Estimates, from a fitted model

# ML-estimated bulk modulus [gigapascals]; ML-estimated formation enthalpy [eV/atom]
AuIr3Mg8: 88 -0.38
NdSbO4: 145 -2.66
Ba3H3Br2F9: 31.3 -2.85
P2Pd3O8: 41.8 -1.64
Mn0.25Cr0.75Sn0.1667Ge0.1667C0.3333: 158 -0.12
Tb0.992La0.008V0.99P0.01O4 (space group I4_1/a, no. 88): 146 -3.19
PbS0.2Se0.8: 52 -0.49
Sr2NiTl2Cd2O8: 128 -1.63
Ge2Mo2CN: 221 -0.22
Eu2MgGe2S0.75Te5.25O: 33.0 -1.18
AsO: 15.5 -1.04
Hg3Bi4Te4Se5: 39.4 -0.24
ReO3-type HfCaF6: 43.7 -4.10
Ba3Se4: 35.7 -1.98
Au2O: 79 -0.01
Ga2BeSe4: 54 -0.81